Surrogate-model predictions

{"formula": "monoclinic ZrO2", "sg": "P21/c", "case": "Ta on Zr's site next to W on Zr's site", "xc": "ML-predicted HSE06", "binding energy (positive means attraction) for (Ta(Zr)–W(Zr))[2-] from Ta(Zr)[0] + W(Zr)[-] + e⁻ [eV]": 0.15}
{"formula": "h-BN", "case": "molybdenum-on-boron substitution neighboring an arsenic-on-boron substitution (MoB–AsB)", "xc": "surrogate HSE06", "binding energy (positive means attraction) for E_F = E_v + E_g/2 [eV]": 0.81}
{"formula": "C", "sg": "Fd3̄m, no. 227", "case": "carbon self-interstitial neighboring substitutional oxygen (Cᵢ–O(C))", "xc": "ML-predicted HSE06", "binding energy (positive means attraction) for n-type limit, E_F = E_c [eV]": 4.66}
{"formula": "monoclinic HfO₂", "sg": "P2₁/c, no. 14", "case": "manganese-on-hafnium substitution neighboring a calcium-on-hafnium substitution (MnHf–CaHf)", "xc": "ML-HSE06", "binding energy (positive means attraction) for n-type limit, E_F = E_c [eV]": -1.19}
{"formula": "α-Al₂O₃", "sg": "R3̄c, no. 167", "case": "sulfur-on-oxygen substitution neighboring an arsenic-on-aluminum substitution (SO–AsAl)", "xc": "ML-estimated HSE06", "binding energy (positive means attraction) for p-type limit, E_F = E_v [eV]": -1.79}
{"formula": "2H-WS2", "sg": "P63/mmc", "case": "Ta on W's site next to Ti on W's site", "xc": "estimated HSE06", "binding energy (positive means attraction) for p-type limit, E_F = E_v [eV]": -0.05}
{"formula": "Si-I", "case": "fluorine at an interstitial site neighboring chromium at an interstitial site (Fᵢ–Crᵢ)", "xc": "ML-predicted HSE06", "binding energy (positive means attraction) for (Crᵢ–Fᵢ)[0] from Crᵢ[+] + Fᵢ[-] [eV]": 1.06}
{"formula": "bixbyite In₂O₃", "sg": "Ia3̄, no. 206", "case": "silicon-on-oxygen substitution neighboring a magnesium-on-indium substitution (SiO–MgIn)", "xc": "surrogate HSE06", "binding energy (positive means attraction) for neutral defects [eV]": 2.58}
{"formula": "2H-WSe₂", "case": "zirconium-on-tungsten substitution neighboring a tantalum-on-tungsten substitution (ZrW–TaW)", "xc": "ML-predicted HSE06", "binding energy (positive means attraction) for p-type limit, E_F = E_v [eV]": 0.15}
{"formula": "rutile GeO2", "sg": "P42/mnm", "case": "B on Ge's site next to interstitial H", "xc": "surrogate HSE06", "binding energy (positive means attraction) for (B(Ge)–Hᵢ)[0] from B(Ge)[-] + Hᵢ[+] [eV]": 1.15}
{"formula": "zinc-blende SiGe", "sg": "F4̄3m, no. 216", "case": "gallium-on-silicon substitution neighboring an aluminum-on-germanium substitution (GaSi–AlGe), compositionally ordered alloy", "xc": "surrogate HSE06", "binding energy (positive means attraction) for (Al(Ge)–Ga(Si))[2-] from Al(Ge)[-] + Ga(Si)[-] [eV]": -0.58}
{"formula": "CaF₂", "sg": "Fm3̄m, no. 225", "case": "cobalt at an interstitial site neighboring a strontium-on-calcium substitution (Coᵢ–Sr(Ca))", "xc": "surrogate HSE06", "binding energy (positive means attraction) for (Sr(Ca)–Coᵢ)[0] from Sr(Ca)[0] + Coᵢ[0] [eV]": 0.2}
{"formula": "wurtzite ZnO", "sg": "P6₃mc, no. 186", "case": "vacancy on the zinc sublattice neighboring an yttrium-on-zinc substitution (VZn–YZn)", "xc": "surrogate HSE06", "binding energy (positive means attraction) for (Y(Zn)–V(Zn))[0] from Y(Zn)[+] + V(Zn)[-] [eV]": 0.95}
{"formula": "zinc-blende ZnTe", "case": "oxygen at an interstitial site neighboring a fluorine-on-tellurium substitution (Oᵢ–F(Te))", "xc": "ML-predicted HSE06", "binding energy (positive means attraction) for neutral defects [eV]": 0.66}
{"formula": "beta-Si₃N₄", "sg": "P6₃/m, no. 176", "case": "phosphorus-on-silicon substitution neighboring a hafnium-on-silicon substitution (PSi–HfSi)", "xc": "ML-predicted HSE06", "binding energy (positive means attraction) for (Hf(Si)–P(Si))[2-] from Hf(Si)[-] + P(Si)[-] [eV]": 0.91}
{"formula": "zinc-blende CdTe", "sg": "F4̄3m, no. 216", "case": "lanthanum-on-cadmium substitution neighboring a chlorine-on-tellurium substitution (LaCd–ClTe)", "xc": "surrogate HSE06", "binding energy (positive means attraction) for (Cl(Te)–La(Cd))[0] from Cl(Te)[+] + La(Cd)[+] + 2 e⁻ [eV]": 0.29}
{"formula": "HfZrO4", "sg": "Pc", "case": "La on Zr's site next to interstitial Fe, an ordered alloy", "xc": "ML-HSE06", "binding energy (positive means attraction) for E_F = E_v + E_g/2 [eV]": 0.4}
{"formula": "wurtzite GaN", "sg": "P63mc", "case": "Sn on Ga's site next to Sr on Ga's site", "xc": "ML-HSE06", "binding energy (positive means attraction) for (Sn(Ga)–Sr(Ga))[0] from Sn(Ga)[+] + Sr(Ga)[-] [eV]": 0.4}
{"formula": "4H-SiC", "case": "magnesium-on-silicon substitution neighboring a fluorine-on-carbon substitution (MgSi–FC)", "xc": "ML-HSE06", "binding energy (positive means attraction) for (F(C)–Mg(Si))[-] from F(C)[+] + Mg(Si)[2-] [eV]": 2.83}
{"formula": "monoclinic Ga₂O₃", "case": "tin-on-gallium substitution neighboring a nitrogen-on-oxygen substitution (SnGa–NO)", "xc": "estimated HSE06", "binding energy (positive means attraction) for (N(O)–Sn(Ga))[0] from N(O)[-] + Sn(Ga)[+] [eV]": 0.77}
{"formula": "diamond-cubic Ge", "case": "nitrogen at an interstitial site neighboring substitutional fluorine (Nᵢ–F(Ge))", "xc": "estimated HSE06", "binding energy (positive means attraction) for neutral defects [eV]": 2.38}
{"formula": "ceria (CeO2)", "sg": "Fm-3m", "case": "Be on Ce's site next to a vacancy of O", "xc": "ML-estimated HSE06", "binding energy (positive means attraction) for neutral defects [eV]": 4.59}
{"formula": "zinc-blende GaAs", "sg": "F-43m", "case": "Lu on Ga's site next to Zn on Ga's site", "xc": "ML-predicted HSE06", "binding energy (positive means attraction) for (Lu(Ga)–Zn(Ga))[-] from Lu(Ga)[0] + Zn(Ga)[-] [eV]": 0.03}
{"formula": "α-quartz SiO₂", "case": "oxygen self-interstitial neighboring potassium at an interstitial site (Oᵢ–Kᵢ)", "xc": "estimated HSE06", "binding energy (positive means attraction) for (Kᵢ–Oᵢ)[+] from Kᵢ[+] + Oᵢ[0] [eV]": 0.35}